ML estimates for real and hypothetical materials:

Compound	Space group	System	Method	Remark	Result
Sr<sub>2</sub>TeO<sub>5</sub>	I4mm	-	ML-DFT-r2SCAN	-	hole mass 2.55 m_e
SrLaInO<sub>4</sub>	Pca2<sub>1</sub>	magnesium replacing lanthanum (Mg<sub>La</sub>)	ML-r²SCAN with HSE06 band edges	further charges may be stable	(0/-1) thermodynamic transition level above the valence band edge 0.93 eV